Surrogate-model predictions for materials that may not exist (not first-principles results).

ML-HSE06 + spin-orbit coupling run on GaSb/Al₀.₈₇₅Ga₀.₁₂₅Sb heterostructure on a (001) AlAs₀.₁₂₅Sb₀.₈₇₅ substrate (remark: this method failed a lab check) finished: hole barrier from the first layer into the second = 0.40 eV
ML-HSE06 + spin-orbit coupling run on GaAs0.0625Sb0.9375/In0.0625Al0.9375As0.3125Sb0.6875 on InP(001) (remark: this method failed a lab check) finished: hole barrier from the first layer into the second = 0.62 eV
ML-HSE06 + spin-orbit coupling run on InP/Cd₀.₄₃₇₅Mg₀.₅₆₂₅S₀.₃₇₅Se₀.₆₂₅ heterostructure on a (001) InP substrate (remark: this method failed a lab check) finished: hole barrier from the first layer into the second = 1.00 eV
ML-HSE06 + spin-orbit coupling run on Al₀.₅₆₂₅Ga₀.₄₃₇₅Sb/Hg₀.₃₁₂₅Cd₀.₆₈₇₅Se heterostructure on a (110) Zn₀.₅₆₂₅Cd₀.₄₃₇₅Se substrate (remark: this method failed a lab check) finished: hole barrier from the first layer into the second = 1.09 eV
ML-HSE06 + spin-orbit coupling run on Hg₀.₃₇₅Cd₀.₀₆₂₅Mg₀.₅₆₂₅S/Al₀.₃₇₅Ga₀.₆₂₅As₀.₁₈₇₅Sb₀.₈₁₂₅ heterostructure on a (001) In₀.₆₂₅Al₀.₃₇₅As substrate (remark: this method failed a lab check) finished: hole barrier from the first layer into the second = -1.81 eV
ML-HSE06 + spin-orbit coupling run on In₀.₁₈₇₅Ga₀.₈₁₂₅As/In₀.₃₁₂₅Ga₀.₆₈₇₅P heterostructure on a (110) AlAs₀.₈₇₅Sb₀.₁₂₅ substrate (remark: this method failed a lab check) finished: hole barrier from the first layer into the second = 0.37 eV
ML-HSE06 + spin-orbit coupling run on In₀.₃₁₂₅Ga₀.₆₈₇₅As₀.₇₅Sb₀.₂₅/In₀.₄₃₇₅Al₀.₅₆₂₅As heterostructure on a (001) GaAs substrate (remark: this method failed a lab check) finished: hole barrier from the first layer into the second = 0.68 eV
ML-HSE06 + spin-orbit coupling run on AlAs0.5P0.5/Hg0.25Zn0.75Se on Zn0.4375Mg0.5625S(001) (remark: this method failed a lab check) finished: hole barrier from the first layer into the second = -0.16 eV
ML-HSE06 + spin-orbit coupling run on GaSb/In₀.₇₅Ga₀.₂₅As heterostructure on a (001) InP substrate (remark: this method failed a lab check) finished: hole barrier from the first layer into the second = 0.77 eV
ML-HSE06 + spin-orbit coupling run on In₀.₃₁₂₅Al₀.₁₈₇₅Ga₀.₅As₀.₆₂₅P₀.₃₇₅/Hg₀.₄₃₇₅Zn₀.₂₅Mg₀.₃₁₂₅S₀.₅Se₀.₅ heterostructure on a (110) GaSb substrate (remark: this method failed a lab check) finished: hole barrier from the first layer into the second = 0.81 eV
ML-HSE06 + spin-orbit coupling run on GaP/In₀.₄₃₇₅Al₀.₅Ga₀.₀₆₂₅As heterostructure on a (001) GaP substrate (remark: this method failed a lab check) finished: hole barrier from the first layer into the second = -0.57 eV
ML-HSE06 + spin-orbit coupling run on In0.5625Al0.0625Ga0.375P/AlAs0.875P0.125 on GaAs(001) (remark: this method failed a lab check) finished: hole barrier from the first layer into the second = 0.11 eV